Estimated by a model fitted to DFT

SiC (F-43m), Sn_i migration, 3C, net charge 0 by surrogate HSE06 hybrid DFT -> migration barrier 2.24 eV
wurtzite ZnO, pair made of a substitutional Cu impurity at the Zn site and a substitutional Mn impurity at the Zn site by ML-estimated HSE06 hybrid DFT (remark: shallow levels aren't counted) -> ε(+/0) − Ev 0.95 eV
diamond (C), pair made of a Cu interstitial and a N interstitial by ML-HSE06 hybrid DFT -> binding energy Eb for Cu_i (q = 0) + N_i (q = -1) -> (Cu_i–N_i) (q = -1) (positive means attraction) 2.15 eV
w-AlN, pair made of a substitutional Cl impurity at the N site and a substitutional Zn impurity at the Al site by surrogate HSE06 hybrid DFT (remark: shallow levels aren't counted) -> ε(+/−) − Ev 5.24 eV
monoclinic HfO2, pair made of a substitutional Cd impurity at the Hf site and a substitutional N impurity at the O site by estimated HSE06 hybrid DFT (remark: shallow levels aren't counted) -> ε(2+/+) − Ev 1.85 eV
GaN (P63mc), Se migration by the interstitial mechanism, wurtzite, charge 0 by ML-estimated HSE06 hybrid DFT -> migration barrier 1.3 eV
diamond cubic Si (Fd-3m), pair made of a Cr interstitial and a N interstitial by estimated HSE06 hybrid DFT -> binding energy Eb for Cr_i (q = +1) + N_i (q = -1) -> (Cr_i–N_i) (q = 0) (positive means attraction) 1.89 eV
GeO2 (P3121), Sr migration by the interstitial mechanism, α-quartz, charge +2 by ML-estimated r2SCAN meta-GGA -> migration barrier 0.43 eV
bixbyite In2O3 (Ia-3), Al on In's site next to Na on In's site by surrogate HSE06 hybrid DFT -> binding energy Eb for neutral defects (positive means attraction) 0.57 eV
ordered Hf0.5Zr0.5O2 (Pc), pair made of a substitutional As impurity at the O site and a substitutional La impurity at the Zr site, an ordered alloy by surrogate HSE06 hybrid DFT -> binding energy Eb for As_O (q = +3) + La_Zr (q = -1) -> (As_O–La_Zr) (q = +2) (positive means attraction) 0.95 eV
cubic GaP, pair made of a substitutional In impurity at the Ga site and a substitutional Si impurity at the P site by ML-estimated HSE06 hybrid DFT -> binding energy Eb for Fermi energy at the valence band edge (positive means attraction) 0 eV
corundum (Al2O3), pair made of a substitutional Ti impurity at the Al site and a Ni interstitial by estimated HSE06 hybrid DFT -> binding energy Eb for neutral defects (positive means attraction) 0.67 eV